These calculated values have been blurred a little, so none is exact

Formula, Case, Method, Migration barrier (along [1 2 -1]) [eV]
rhombohedral LiTaO3, "B_i migration, 3+ charge state", approximate r2SCAN, 1.33